Machine-learning estimates (not first-principles results):

NpTa₂MoO₂ (Amm2) by ML-r2SCAN => predicted energy gap 0.00 eV